Rough figures, taken from calculations and perturbed at random

## wurtzite GaN, Be on Ga's site
approximate HSE06 results
0/-1 level relative to the VBM: 0.83 eV

## α-quartz SiO2, complex of a single Mg atom replacing Si and interstitial H at nearest-neighbour separation
approximate HSE06 results
0/-1 ionization level above the VBM: 1.89 eV

## polar orthorhombic HfO2, F in place of one O atom paired with substitutional N on the O sublattice
approximate HSE06 results
thermodynamic 0/-2 level above the valence band: 5.37 eV

## Hf0.5Zr0.5O2 in hafnia's polar orthorhombic form, with Hf and Zr in alternate (001) planes, Sr_Hf-Y_Zr pair
approximate HSE06 results
ε(-1/-3) above the valence band maximum: 1.06 eV

## wurtzite AlN (P63mc), S on N's site next to a vacancy of Al
approximate HSE06 results
remark: S_N–v_Al can rearrange into a lower defect
0/-1 thermodynamic level (from VBM): 2.18 eV

## 4H-SiC, substitutional O on the C sublattice paired with Si in place of one C atom
approximate HSE06 results
transition level above valence band (+2/0): 1.58 eV

## Si-I, Zn_Si-Si_i complex
approximate HSE06 results
remark: Zn_Si–Si_i(+1) has rearranged away from the named sites; Zn_Si–Si_i(0) has rearranged away from the named sites
transition level above valence band (+1/0): 1.09 eV